Surrogate-model predictions

Within ML-predicted HSE06, a pair made of In on the C site and the Li interstitial in 4H-SiC is found to have a binding energy E_b (positive means attraction) for neutral pair from neutral constituents of 2.76 eV.
Within surrogate HSE06, a pair made of Nb on the Hf site and Te on the O site in monoclinic HfO2 (remark: shallow levels aren't counted) is found to have a trap depth E_c − E_t (0/-) of 1.4 eV.